Estimated by a model fitted to DFT

compound & space group & case & functional & remark & result \\
\hline
ZB gallium(III) arsenide & - & copper–chlorine complex (Cu(i)–Cl(As)) & estimated HSE & - & binding energy (positive if they attract) (between neutral defects) 0.71 eV \\
alpha-quartz silicon dioxide & P3221 & potassium–vacancy complex (K(i)–V(Si)) & estimated HSE & - & binding energy (positive if they attract) (v_Si(-2) + K_i(+1) → v_Si–K_i(-1)) 4.57 eV \\
bixbyite indium(III) oxide & - & diffusion of interstitial phosphorus, q=+3 & estimated r²SCAN & - & migration barrier 1.63 eV \\
diamond-cubic Ge & Fd-3m & Ca on Ge's site next to N on Ge's site & surrogate HSE & shallow levels aren't counted & transition level above valence band (+1/-1) 0.09 eV \\
4H-silicon carbide & P63mc & cobalt–titanium complex (Co(i)–Ti(Si)) & ML-HSE & shallow levels aren't counted & transition level above valence band (0/-1) 2.78 eV \\
HZO & Pc & lanthanum–copper complex (La(Hf)–Cu(Zr)), ordered mixed crystal & ML-HSE & shallow levels aren't counted & transition level above valence band (0/-1) 1.04 eV \\
InP & F-43m & Ti migration by the interstitial mechanism, zinc-blende, charge +3 & estimated HSE & - & migration barrier 1.66 eV \\
wurtzite aluminum nitride & - & diffusion of interstitial titanium, q=+4 & ML-HSE & - & migration barrier 1.97 eV \\